Properties predicted by machine learning for real and hypothetical materials (not calculations):

According to ML-r2SCAN + SOC, ZnSO3 (Ama2, No. 40) has an electronic band gap at the r2SCAN+SOC level of 4.59 eV.